Estimates, from a fitted model

Table. ML-estimated elastic constant C12 [GPa].
Ni₃Al₂Ge₃O₁₂, 135
chromium dinitride, 165
KCa₀.₂Pb₀.₈F₃, 20.8
CdDy, 52
Ga1.37TiAl0.6, 85
SiBe₂Se₄, 41.1
Cs2AgAsBr6, 18.3
MgSb, 28.8
Ni₂Mn, 125
Ag₃Br₂Cl, 35.8
rubidium silver bismuth chloride, 20.9
Ge₃Mn, 37.7
CuFeMnEuO₅, 108
Ca10P6O25, 66
Co0.98Mn0.02, 157
Ba₀.₈₅Sr₀.₁₅, 7.7